Machine-learning estimates, not calculations

{"compound": "rutile stannic oxide", "space_group": "P42/mnm, no. 136", "system": "Si replacing Sn neighboring Cu in an interstitial position", "method": "ML-estimated HSE06 hybrid DFT", "pair binding energy (positive if bound) for neutral pair from neutral constituents [eV]": 0.68}